Machine-learning estimates, not calculations

Compound; Functional; Work of separation [J/m²]
F-43m TiNiSn(110) on R-3m NaHoS2(10-14); estimated r2SCAN+rVV10; 1.14